Machine-learning estimates, not calculations

CoB(001) (Pnma)/Al4CO4(110) (Cmc21) stack
functional: estimated r²SCAN+rVV10
remark: this method failed a lab check: work of separation
work of separation W_sep: 1.5 J m⁻²

Ti3AlC(111) (Pm-3m)/Nb5N6(0001) (P63/mcm) stack
functional: estimated r²SCAN+rVV10
work of separation W_sep: 2.4 J m⁻²